ML estimates (not first-principles results):

When gadolinium indate in No. 148 is calculated with ML-HSE06, the estimated VBM–CBM gap is 4.32 eV.

When a (10-10) slab of CaGaSi in No. 194 is calculated with ML-r2SCAN, the work function is 3.19 eV.

When a (001) slab of BaLa2In2TiO9 in No. 2 (from the bulk band edges) is calculated with ML-r2SCAN+U, the VBM depth below vacuum is 5.06 eV.

When Al4SnO7 in I4/m is calculated with ML-r2SCAN, the incompressibility is 78 GPa.

When a (201) slab of BiCu3Ga2 in No. 65 is calculated with ML-r2SCAN, the work function is 4.32 eV.

We ran ML-r2SCAN+rVV10 on non-crystalline La–P–Ta–O (20.7 at.% La, 7.6 at.% P, 6.2 at.% Ta and 65.5 at.% O) (remark: a learned potential made the glass) and found that its mass density ρm is 5.97 g cm⁻³.

We ran ML-r2SCAN+rVV10 on Pb(111)/Zr-terminated SrZrO3(101) (orthorhombic perovskite type) (remark: this method failed a lab check) and found that its separation work is 0.58 J/m^2.

We ran ML-r2SCAN+U+rVV10 on Cs2HgO2 in No. 139 and found that its average electron effective mass is 1.12 m_e.